Output of a DFT surrogate for known or invented materials (not simulated directly):

Task: estimate the ML-r2SCAN+rVV10 result for a neutral Tl monovacancy in CsTlI₄ (#107) (thallium-rich environment).
Answer: formation energy E_f 2.2 eV

Q: What does ML-r2SCAN+U+rVV10 give for Li2FeCl4 (Cmmm) (remark: without LO-TO splitting)?
A: The highest-frequency Γ mode without LO–TO splitting is 331 1/cm.

Task: estimate the ML-r2SCAN+rVV10 result for Mg7Ni8As8O (Amm2).
Answer: shear modulus of elasticity 45 GPa

Q: What does ML-r²SCAN give for Ca3TeO6 (P21/c) (remark: without LO-TO splitting)?
A: The highest-frequency Γ mode without LO–TO splitting is 730 1/cm.

Task: estimate the ML-r²SCAN result for La₂V₄CoB₄ (#69).
Answer: compression modulus 135 GPa

Task: estimate the ML-r2SCAN+rVV10 with HSE06 band edges result for F on S's site in ZrS3 (Cmcm) (remark: further charges may be stable).
Answer: E(0/+) - E_VBM 1.7 eV

Q: What does ML-r2SCAN+rVV10 give for amorphous HfInSe (atomic ratio Hf:In:Se = 23:11:66) (remark: a learned potential made the glass)?
A: The ΔE_f is -1.1 eV/atom.

Task: estimate the ML-r²SCAN result for Y₄Ga₁₀CuPt (#99).
Answer: estimated electronic band gap 0.0 eV

Task: estimate the ML-r²SCAN result for Cu₃SbAs₂Se₄S₂ (#62).
Answer: compression modulus 45 GPa

Task: estimate the ML-r²SCAN result for BaCr(SeO₃)₂ (#87).
Answer: shear modulus of elasticity 23 GPa

Task: estimate the ML-HSE06 result for an O monovacancy in Pb₃ZrO₅ (#4) (remark: further charges may be stable).
Answer: E(0/+) - E_VBM 2.3 eV

Q: What does ML-HSE06+SOC give for the junction between SiGe (Ge content 87.5%) and CdMgSe (Cd content 68.75%), coherently strained to (001)-oriented Zn₀.₁₂₅Cd₀.₈₇₅Se (remark: this method failed a lab check)?
A: The conduction band offset of the second layer with respect to the first layer is 0.2 eV.